Estimated by a model fitted to DFT

crystal & theory & remark & work of separation [J/m²] \\
\hline
HoRh(110) grown on PdS(110) & ML-r2SCAN+rVV10 & this method failed a lab check: work of separation & 3.02 \\
La4Ti3O12(10-14) grown on GdTaO4(001) & ML-r2SCAN+rVV10 & - & 1.56 \\
V2AlC(0001) grown on Ta5Ge3(110) & ML-r2SCAN+rVV10 & - & 5.25 \\
PtTe2(0001) grown on AlTi4N3(0001) & ML-r2SCAN+rVV10 & - & 2.47 \\